| crystal | symmetry | method | result |
|---|---|---|---|
| Ca5Ga3 | P-62m | ML-r²SCAN | plasma frequency 2.46 eV |
| Ca16Zn3FeCo7Ge32Ru21 | P3m1 | ML-r²SCAN | plasma frequency 2.04 eV |
| Zr2ZnGe | P4/mmm | ML-r²SCAN | plasma frequency 4.44 eV |
| Cu8AuZn2 | C2/m | ML-r²SCAN | plasma frequency 7.91 eV |
| Ca3MgNa2 | P4/mmm | ML-r²SCAN | plasma frequency 4.85 eV |
| ScHfSb2 | R-3m | ML-r2SCAN+rVV10 | plasma frequency 4.44 eV |
| Rh2Sn4ZnSi3 | P-4m2 | ML-r²SCAN | plasma frequency 4.01 eV |
| Y11Ni4Ge6 | C2/m | ML-r²SCAN | plasma frequency 1.55 eV |
| MoTaC | P3m1 | ML-r²SCAN | plasma frequency 5.78 eV |
| YInSn2 | P4/mmm | ML-r²SCAN | plasma frequency 6.82 eV |
| YbRhIn5 | P4/mmm | ML-r²SCAN | plasma frequency 4.44 eV |
| YTa7Ni2Te8 | Pm | ML-r2SCAN+rVV10, from the Fermi surface | ⟨ħω_p⟩ 1.34 eV |
| Ir6SiBi2 | Immm | ML-r²SCAN | plasma frequency 3.02 eV |
| Th2RuAl3 | P63/mmc | ML-r²SCAN | plasma frequency 3.02 eV |
| Hf2In5Cu2Rh5 | I212121 | ML-r²SCAN | plasma frequency 2.97 eV |
| Mn3PdN | P-4m2 | ML-r²SCAN | plasma frequency 2.48 eV |